# Approximate values from a learned model

LaGa2 (Fm-3m) | ML-r2SCAN | vibrational contribution to the free energy at 298 K -48 meV atom⁻¹
Mn2VGe3O11 (P-1), temperature: 300 K | ML-r2SCAN+U | phonon thermal conductivity parallel to c 3.24 W m⁻¹ K⁻¹
Cs2NaRhF6 (Fm-3m) | ML-r2SCAN+rVV10 | estimated direct band gap deformation potential ∂E_g,dir/∂ln V -1.17 eV
MgZn2AsN (Cmcm) | ML-r2SCAN | estimated volume deformation potential of the band gap a_V -2.03 eV